Values estimated by a neural network for possibly hypothetical materials (not first-principles results)

crystal  symmetry  system  functional  work function Φ [eV]
hexagonal Sr5Bi3  P6_3/mcm  (11-22) surface plane  ML-r2SCAN+rVV10  2.92
hexagonal HfCu3Al2  P6_3/mmc  (0001) surface plane  ML-r2SCAN meta-GGA  4.26
rhombohedral Sc2IrWReRu3  R3m  (11-20) surface plane  ML-r2SCAN meta-GGA  4.37
hexagonal Zr2TeI2  P6_3/mmc  (10-12) surface plane  ML-r2SCAN+rVV10  3.72